amorphous Si-As-Sb (29 at.% As and 10 at.% Sb, balance Si) | an ML model of a learned potential | mass per unit volume: 4.03 g/cm^3
amorphous SiAlYON (26.8 at.% Si, 8.2 at.% Al, 2.2 at.% Y, 49.6 at.% O and 13.2 at.% N) | an ML model of a learned potential | mass per unit volume: 2.72 g/cm^3
amorphous silicon scandium oxide (Si$_{0.95}$Sc$_{0.05}$O$_{1.975}$) | an ML model of a learned potential | mass per unit volume: 2.22 g/cm^3
amorphous Ge-Se-Si-Sb (26 at.% Se, 17 at.% Si and 15 at.% Sb, balance Ge) | an ML model of a learned potential | mass per unit volume: 4.60 g/cm^3
amorphous Sb86Al14 oxynitride with 30% N | an ML model of a learned potential | mass per unit volume: 5.01 g/cm^3
amorphous S-Ge-Si (19 at.% Ge and 17 at.% Si, balance S) | an ML model of a learned potential | mass per unit volume: 2.14 g/cm^3
amorphous As$_3$Te$_7$ | an ML model of a learned potential | mass per unit volume: 5.57 g/cm^3
amorphous Si81Ta19 oxynitride with 29% N | an ML model of a learned potential | mass per unit volume: 3.60 g/cm^3
amorphous As-Se-Te (35 at.% Se and 10 at.% Te, balance As) | an ML model of a learned potential | mass per unit volume: 4.50 g/cm^3
amorphous As10Ge9S81 | an ML model of a learned potential | mass per unit volume: 2.33 g/cm^3
amorphous Si59Al26Sr15 oxynitride with 21% N | an ML model of a learned potential | mass per unit volume: 2.94 g/cm^3
amorphous Ge-Ti-O (cation ratio Ge:Ti = 88:12) | an ML model of a learned potential | mass per unit volume: 3.20 g/cm^3
amorphous Se-Te-Sb-Ge (29 at.% Te, 25 at.% Sb and 8 at.% Ge, balance Se) | an ML model of a learned potential | mass per unit volume: 5.21 g/cm^3
amorphous S-Se-Ge (39 at.% Se and 15 at.% Ge, balance S) | an ML model of a learned potential | mass per unit volume: 3.05 g/cm^3
amorphous Ga9As6Se64S21 | an ML model of a learned potential | mass per unit volume: 3.79 g/cm^3
amorphous As49La46Ti5 oxynitride with 10% N | an ML model of a learned potential | mass per unit volume: 5.16 g/cm^3
amorphous Sb71La29 oxynitride with 18% N | an ML model of a learned potential | mass per unit volume: 5.34 g/cm^3
amorphous Al55Si24Mg21 oxide | an ML model of a learned potential | mass per unit volume: 2.72 g/cm^3
amorphous Se-Ge-Si (16 at.% Ge and 8 at.% Si, balance Se) | an ML model of a learned potential | mass per unit volume: 3.71 g/cm^3
amorphous SiYAlTiON (14.6 at.% Si, 11.9 at.% Y, 8 at.% Al, 3.8 at.% Ti, 51.8 at.% O and 9.9 at.% N) | an ML model of a learned potential | mass per unit volume: 3.64 g/cm^3
amorphous Ge42As13Se45 | an ML model of a learned potential | mass per unit volume: 4.61 g/cm^3
amorphous silicon yttrium oxide (Y/(Si+Y) = 0.42) | an ML model of a learned potential | mass per unit volume: 3.55 g/cm^3
amorphous lanthanum silicon scandium aluminum oxide (Si/(La+Si+Sc+Al) = 0.35, Sc/(La+Si+Sc+Al) = 0.07, Al/(La+Si+Sc+Al) = 0.06) | an ML model of a learned potential | mass per unit volume: 4.80 g/cm^3
amorphous SiYON (28.5 at.% Si, 10 at.% Y, 40.6 at.% O and 20.9 at.% N) | an ML model of a learned potential | mass per unit volume: 3.37 g/cm^3